{"compound": "Hf2Sc2SnBiPd", "space_group": "C2/m", "method": "ML-r2SCAN+rVV10", "plasma energy ħω_p [eV]": 2.3}
{"compound": "NiNbB", "space_group": "Cmcm", "method": "ML-r²SCAN", "plasma energy ħω_p [eV]": 3.6}
{"compound": "Co6IrSi5", "space_group": "Immm", "method": "ML-r²SCAN", "plasma energy ħω_p [eV]": 3.7}
{"compound": "Si4Ti2C3S3", "space_group": "C2/c", "method": "ML-r²SCAN", "plasma energy ħω_p [eV]": 2.2}
{"compound": "CaTb3Gd4Zn5Sn6", "space_group": "I4/mmm", "method": "ML-r²SCAN", "plasma energy ħω_p [eV]": 2.5}
{"compound": "V4Te4Mo2SeO", "space_group": "P3m1", "method": "ML-r2SCAN+rVV10", "plasma energy ħω_p [eV]": 1.1}
{"compound": "Sn4Hf2NiY2", "space_group": "Cmmm", "method": "ML-r²SCAN", "plasma energy ħω_p [eV]": 3.2}
{"compound": "GaAg2La", "space_group": "F-43m", "method": "ML-r²SCAN", "plasma energy ħω_p [eV]": 3.9}
{"compound": "NiTi8Sb2", "space_group": "C2/m", "method": "ML-r²SCAN", "plasma energy ħω_p [eV]": 1.4}
{"compound": "Rh2Hf3", "space_group": "P-6m2", "method": "ML-r²SCAN", "plasma energy ħω_p [eV]": 3.3}
{"compound": "Rh4KSb12", "space_group": "Im-3", "method": "ML-r²SCAN", "plasma energy ħω_p [eV]": 2.0}
{"compound": "V4BiO3", "space_group": "Cmmm", "method": "ML-r2SCAN, from the Fermi surface", "average plasma frequency ω_p [eV]": 2.8}